Approximate values from a learned model for real and hypothetical materials.

| Crystal | Space group | System | Method | Vacuum work function [eV] |
|---|---|---|---|---|
| Ti3TaZn2N2 | R-3m | (01-18) surface | ML-r²SCAN | 3.65 |
| Ca₃CuPd₃Pb(211) slab | P4₃32, no. 212 | - | ML-r²SCAN | 3.18 |